Properties predicted by machine learning for real and hypothetical materials (not simulated directly)

formula, symmetry, case, method, remark, result
Sr5Nb4O15, P-3c1, -, ML-r2SCAN meta-GGA, -, m_n* parallel to the (001) plane 1.2 m0
NaAlP2S6, C2, -, ML-r2SCAN shifted to the HSE06 gap, -, double refraction at long wavelengths 0.26
K2AuAlCl6, C2, -, ML-r2SCAN+rVV10 shifted to the HSE06 gap, -, absorption threshold for vertical transitions at α = 1 μm⁻¹ 5.6 eV
Ti8Sb2PdAu13, P4/mmm, -, ML-r2SCAN meta-GGA, -, density of states at the Fermi energy including spin-orbit interaction 0.58 per eV per atom
Ca2SnGeO6, R3, -, "ML-r2SCAN, of the electrons alone, at long wavelengths", -, index of refraction 1.9
Ge19Te8, R3c, -, ML-r2SCAN shifted to the HSE06 gap, -, α at 589 nm (direct transitions only) 69 per μm
Li10Mn2Bi4Se13, I-42m, -, ML-r2SCAN shifted to the HSE06 gap, -, predicted absorption onset energy minus bandgap 0.26 eV
Cr3Al2Si4, Fdd2, -, ML-r2SCAN meta-GGA, -, single-crystal elastic constant C33 362 GPa
Ca6Ti2ZnPt6, P-3m1, -, ML-r2SCAN meta-GGA, -, "resistivity × MFP, worst axis 40 ×10⁻¹⁶ Ω m²"
MoCrOsPt, Pmmm, -, ML-r2SCAN meta-GGA, -, imaginary part of the interband dielectric function at 3 eV 27
Nb2NiRuSn2, I-42d, "indium replacing tin (InSn), in the growth that favours it most", ML-r2SCAN with HSE06 band edges, further charges may be stable, "E_f(q = 0, E_F = E_VBM) 1.0 eV"
NbVO2Cl4, P1, -, ML-r2SCAN shifted to the HSE06 gap, -, absorption threshold for vertical transitions at α = 10 μm⁻¹ 3.5 eV
Li2NiAs, P63/mmc, -, ML-r2SCAN meta-GGA, -, reflectivity for light of wavelength 550 nm 32 %
Na6USiO8, R3, -, ML-r2SCAN shifted to the HSE06 gap, -, predicted absorption onset energy minus bandgap 0.23 eV
Sc4Ag3Bi, P4/mmm, -, ML-r2SCAN meta-GGA, -, imaginary part of the interband dielectric function at 0.75 eV 31
chalcopyrite AgGaTe2(110) with a C49 ZrSi2(021) overlayer, -, -, ML-r2SCAN+rVV10, -, interfacial dipole energy 0.5 eV